Surrogate-model predictions

We ran ML-predicted HSE06 on hafnium-site lanthanum paired with interstitial cobalt in o-hafnium oxide (space group Pca21) (remark: shallow levels aren't counted) and found that its ε(0/−) − Ev is 4.49 eV. When aluminum-site carbon paired with aluminum-site lithium in w-aluminum nitride is calculated with ML-HSE06, the pair binding energy (Fermi energy at mid-gap, energy released on pairing) is 1.67 eV. We ran ML-HSE06 on silicon-site boron paired with interstitial carbon in low quartz (silica) and found that its pair binding energy (B(Si) (q = -1) + C(i) (q = +2) ⇌ (B(Si)-C(i)) (q = +1), energy released on pairing) is 4.92 eV. We ran estimated HSE06 on gallium-site lutetium paired with interstitial fluorine in monoclinic gallium oxide (remark: shallow levels aren't counted) and found that its ε(+/0) − Ev is 0.46 eV. When silicon-site cadmium paired with silicon-site vanadium in 4H-silicon carbide is calculated with ML-estimated HSE06, the pair binding energy (neutral defects, energy released on pairing) is 1.34 eV. We ran surrogate HSE06 on oxygen-site bromine paired with interstitial vanadium in alpha-quartz germanium dioxide (space group P3121) and found that its pair binding energy (Br(O) (q = 0) + vanadium(i) (q = 0) ⇌ (Br(O)-vanadium(i)) (q = 0), energy released on pairing) is 1.23 eV. When P on As's site next to Si on As's site in cubic BAs (space group F-43m) is calculated with ML-predicted HSE06, the pair binding energy (P(As) (q = 0) + Si(As) (q = -1) ⇌ (P(As)-Si(As)) (q = -1), energy released on pairing) is -0.05 eV. We ran ML-predicted r2SCAN on the gold–vacancy pair moving on the titanium sublattice in C54 titanium disilicide (space group Fddd) and found that its migration barrier is 4.55 eV. When zinc-site rhenium paired with interstitial lithium in B4 zinc oxide is calculated with ML-predicted HSE06, the pair binding energy (Re(Zn) (q = +1) + Li(i) (q = +1) ⇌ (Re(Zn)-Li(i)) (q = +2), energy released on pairing) is -0.51 eV. We ran estimated HSE06 on Br on P's site next to W on Ga's site in zinc-blende GaP (space group F-43m) and found that its pair binding energy (Br(P) (q = +2) + W(Ga) (q = 0) ⇌ (Br(P)-W(Ga)) (q = +2), energy released on pairing) is 0.51 eV. We ran surrogate HSE06 on gallium-site cadmium paired with interstitial carbon in zinc-blende gallium arsenide and found that its pair binding energy (neutral defects, energy released on pairing) is 0.9 eV. We ran ML-HSE06 on silicon-site lanthanum paired with hafnium-site scandium in zircon-type hafnium silicate and found that its pair binding energy (La(Si) (q = -1) + Sc(Hf) (q = -1) ⇌ (La(Si)-Sc(Hf)) (q = -2), energy released on pairing) is -0.19 eV. We ran surrogate HSE06 on interstitial Li next to interstitial Li in diamond cubic Si (space group Fd-3m) and found that its pair binding energy (Fermi energy at the conduction band edge, energy released on pairing) is -0.03 eV. We ran surrogate HSE06 on oxygen-site arsenic paired with oxygen-site arsenic in θ-alumina (space group C2/m) (remark: shallow levels aren't counted) and found that its ε(0/2−) − Ev is 4.29 eV. When germanium-site boron paired with germanium-site nitrogen in zinc-blende Si0.5Ge0.5 (modeled as an ordered alloy) is calculated with ML-HSE06, the pair binding energy (neutral defects, energy released on pairing) is 0.57 eV. We ran ML-estimated r2SCAN on F migration by the interstitial mechanism in NiSi (space group Pnma) (orthorhombic) and found that its migration barrier is 0.56 eV. We ran ML-predicted HSE06 on oxygen-site fluorine paired with zirconium-site gallium in ordered Hf0.5Zr0.5O2 (space group Pc) (modeled as an ordered alloy) and found that its pair binding energy (Fermi level at the host's own trapped hole's level, energy released on pairing) is 0.05 eV. When Fe migration by the interstitial mechanism in ZrO2 (space group P42/nmc) (tetragonal, charge 0) is calculated with ML-HSE06, the migration barrier is 1.36 eV. When cerium-site indium paired with interstitial fluorine in cubic ceria is calculated with surrogate HSE06, the pair binding energy (In(Ce) (q = -1) + F(i) (q = -1) ⇌ (In(Ce)-F(i)) (q = -2), energy released on pairing) is 0.34 eV. When B on C's site next to interstitial Cu in C (space group Fd-3m) is calculated with ML-estimated HSE06, the pair binding energy (B(C) (q = -1) + Cu(i) (q = 0) ⇌ (B(C)-Cu(i)) (q = -1), energy released on pairing) is 0.32 eV. When a vacant molybdenum site paired with interstitial lithium in molybdenite (molybdenum disulfide) (space group P63/mmc) is calculated with ML-HSE06, the pair binding energy (Va(Mo) (q = -1) + Li(i) (q = +1) ⇌ (Va(Mo)-Li(i)) (q = 0), energy released on pairing) is 0.81 eV. We ran estimated HSE06 on aluminum-site germanium paired with interstitial lithium in cubic aluminum arsenide (remark: shallow levels aren't counted) and found that its ε(2+/0) − Ev is 1.83 eV. We ran ML-estimated r2SCAN on sulfur diffusing interstitially in zinc-blende cadmium telluride (space group F-43m) (q=0) and found that its migration barrier is 0.56 eV. We ran ML-HSE06 on interstitial C next to interstitial Cu in wurtzite GaN (space group P63mc) and found that its pair binding energy (neutral defects, energy released on pairing) is 1.86 eV. We ran surrogate HSE06 on indium-site boron paired with indium-site tin in CuAu-type In0.5Ga0.5As (modeled as an ordered alloy) and found that its pair binding energy (B(In) (q = 0) + Sn(In) (q = +1) ⇌ (B(In)-Sn(In)) (q = +1), energy released on pairing) is -0.05 eV. When oxygen-site nitrogen paired with interstitial hydrogen in rutile tin dioxide is calculated with ML-HSE06, the pair binding energy (N(O) (q = 0) + H(i) (q = +1) ⇌ (N(O)-H(i)) (q = +1), energy released on pairing) is 0.11 eV.